A fitted model's guesses for known or invented materials.

Compound & Space group & Functional & Remark & Highest zone-center phonon frequency [cm-1] \\
\hline
Ba9Ge3Te3Pb2S14 & P-1 & ML-r2SCAN+rVV10 & without LO-TO splitting & 393 \\
CsKSnO3 & Cmcm & ML-PBE0 & without LO-TO splitting & 697 \\
Cd4Ti3IrO12 & P4/m & ML-r2SCAN+U & without LO-TO splitting & 777 \\
Lu2Mg3C5O15 & R-3c & ML-r2SCAN meta-GGA & without LO-TO splitting & 1528 \\
Ca7MgTl8Cl24 & Pnma & ML-r2SCAN+rVV10 & without LO-TO splitting & 313 \\
Ca3CrO6 & Cmc21 & ML-r2SCAN meta-GGA & without LO-TO splitting & 932 \\
La3Te2OF3 & P21/c & ML-r2SCAN meta-GGA & without LO-TO splitting & 422 \\
MnNbVO6 & P21/m & ML-r2SCAN+U & without LO-TO splitting & 905 \\
Ac2H2TeSe & P-3m1 & ML-r2SCANh & without LO-TO splitting & 927 \\
BaMgO2 & Pnma & ML-r2SCAN meta-GGA & without LO-TO splitting & 618 \\
AgAlSi3O8 & P-1 & ML-r2SCAN meta-GGA & without LO-TO splitting & 1182 \\
Pr2GaTe & Cmcm & ML-r2SCAN meta-GGA & without LO-TO splitting & 192 \\
CdZn2P2 & P-3m1 & ML-r2SCAN meta-GGA & without LO-TO splitting & 286 \\
manganese(II) sulfate & F-43m & ML-r2SCAN+U & without LO-TO splitting & 1185 \\
V2W2O9 & Cc & ML-r2SCAN meta-GGA & without LO-TO splitting & 910 \\
Bi2NiTiO6 & R3 & ML-HSE06 hybrid DFT & without LO-TO splitting & 711 \\
ScPd2Ga & Fm-3m & ML-r2SCAN meta-GGA & without LO-TO splitting & 223 \\
AlO(OH) & Cmc21 & ML-r2SCAN meta-GGA & without LO-TO splitting & 3389 \\
Mg6Hf2N6ClF & Fm-3m & ML-r2SCAN meta-GGA & without LO-TO splitting & 711 \\
RaBeP2 & P-62m & ML-r2SCAN meta-GGA & without LO-TO splitting & 614 \\
barium tetrafluoroborate & P-3m1 & ML-r2SCAN+rVV10 & without LO-TO splitting & 1143 \\
CeTl2O4Cl & P-1 & ML-r2SCAN+U & without LO-TO splitting & 616 \\
InAl6Sb7 & P21/m & ML-r2SCAN+rVV10 & without LO-TO splitting & 343 \\
potassium iodate & P42/n & ML-r2SCAN meta-GGA & without LO-TO splitting & 807 \\
HfPdGe & F-43m & ML-r2SCAN meta-GGA & without LO-TO splitting & 202 \\
iron(II) chloride & R-3m & ML-r2SCAN+U+rVV10 & without LO-TO splitting & 273 \\
BaAu2P4 & Fddd & ML-r2SCAN meta-GGA & without LO-TO splitting & 451 \\
CuAlScF6 & C2 & ML-r2SCAN+U & without LO-TO splitting & 609 \\
NaAg3Te2 & R-3m & ML-r2SCAN meta-GGA & without LO-TO splitting & 155 \\
LiScSnF6 & P312 & ML-r2SCAN meta-GGA & without LO-TO splitting & 494 \\
lanthanum oxysulfide & I4/mmm & ML-HSE06 hybrid DFT & without LO-TO splitting & 450 \\
La3Lu6In2MoO18 & Ia-3 & ML-r2SCAN+rVV10 & without LO-TO splitting & 636 \\